According to ML-r²SCAN, the Ag4Cd8Pb(1 0 0) surface in I4/mmm has a ΔE_H* (r2SCAN) of 0.3 eV. At the ML model of the study of adsorption in HSE06 (starting from r2SCAN's structures) level, the CaHo2Se4(1 1 1) surface in P2/m shows a hydrogen adsorption energy calculated with the HSE06 hybrid functional of 1.1 eV.